Surrogate-model predictions

Formula; Functional; Remark; W_sep [J/m²]
NbP(001) deposited on TaAs2(20-1); ML-predicted r²SCAN+rVV10; -; 3.6
Fm-3m LaMg3(110) on R-3c LaAlO3(11-20); ML-predicted r²SCAN+rVV10; this method failed a lab check: work of separation; 1.77
HfSi(110) deposited on AgAlS2(110); ML-predicted r²SCAN+rVV10; this method failed a lab check: work of separation; 1.45
Ta3AlC2(0001) deposited on SrO(100); ML-predicted r²SCAN+rVV10; this method failed a lab check: work of separation; 1.14
CuZn(110) bonded to MgWO4(−111) (wolframite type); ML-predicted r²SCAN+rVV10; this method failed a lab check: a work of adhesion's change between two substrates; 0.74
Sb(01-15) deposited on W2C(010); ML-predicted r²SCAN+rVV10; -; 2.53
Ti3Al(0001) deposited on Th(100); ML-predicted r²SCAN+rVV10; -; 2.84
Th2N2Te(103) deposited on ZnTe(110); ML-predicted r²SCAN+rVV10; -; 0.67
YOF(0001) deposited on BiOBr(001); ML-predicted r²SCAN+rVV10; -; 0.24
Bi2SiO5(110) deposited on Mg2Si(110); ML-predicted r²SCAN+rVV10; -; 1.85
VN(100) deposited on Nb3B4(001); ML-predicted r²SCAN+rVV10; -; 3.09
AuSn4(001) deposited on Hf(10-11); ML-predicted r²SCAN+rVV10; -; 2.73
NiS(11-20) deposited on CaH2(001); ML-predicted r²SCAN+rVV10; this method failed a lab check: work of separation; 0.98
CuAu(101) bonded to BeO(10−10) (wurtzite type); ML-predicted r²SCAN+rVV10; this method failed a lab check: a work of adhesion's change between two substrates; 0.54
Cu3Al(100) deposited on TaN(11-20) (P-6m2); ML-predicted r²SCAN+rVV10; -; 3.27
TiC(100) deposited on NbAu2(11-20); ML-predicted r²SCAN+rVV10; -; 2.69
LiPd(10-10) deposited on Cu3Sn(001); ML-predicted r²SCAN+rVV10; -; 2.95
K2Te(111) deposited on Ba3Nb2O8(0001); ML-predicted r²SCAN+rVV10; -; 0.75
Ni3Ge(110) deposited on cubic C(111); ML-predicted r²SCAN+rVV10; this method failed a lab check: work of separation; 4.86
Im-3m Ir3Ge7(100) on Pm-3m RuAl(100); ML-predicted r²SCAN+rVV10; -; 4.79
Os(0001) bonded to MgGa2O4(001) (spinel type); ML-predicted r²SCAN+rVV10; this method failed a lab check: a work of adhesion's change between two substrates; 1.17
Cu(111) bonded to SrMoO4(001) (scheelite type); ML-predicted r²SCAN+rVV10; this method failed a lab check: a work of adhesion's change between two substrates; 0.64
NdSb(100) deposited on RuSi(110); ML-predicted r²SCAN+rVV10; this method failed a lab check: work of separation; 2
FeAl6(001) deposited on Ru7B3(0001); ML-predicted r²SCAN+rVV10; -; 5.19
P63/mmc MoSe2(0001) on Fm-3m KBr(100); ML-predicted r²SCAN+rVV10; -; 0.25
BaH2(001) deposited on wurtzite CuI(10-10); ML-predicted r²SCAN+rVV10; -; 0.99
LaPd3(111) deposited on Nb2C(100); ML-predicted r²SCAN+rVV10; -; 3.3
Al3Sc(111) bonded to NbN(001) (rock salt type); ML-predicted r²SCAN+rVV10; this method has passed no lab check, and failed one on pairs that react; 1.78
HfH2(101) deposited on Bi2S3(100); ML-predicted r²SCAN+rVV10; this method failed a lab check: work of separation; 0.99
Fm-3m PrH2(110) on C2/m TaAs2(20-1); ML-predicted r²SCAN+rVV10; -; 1.85
Pb(001) bonded to BaWO4(001) (scheelite type); ML-predicted r²SCAN+rVV10; this method failed a lab check: a work of adhesion's change between two substrates; 0.31
VP(10-10) deposited on Mo2C(010); ML-predicted r²SCAN+rVV10; -; 3.6